Surrogate-model predictions

Q: What does ML-estimated HSE06 give for the nearest-neighbour pair of an interstitial Mn atom and S occupying one N site in wurtzite GaN (remark: shallow levels aren't counted)?
A: The distance of the +3/+2 level below the conduction band is 2.34 eV.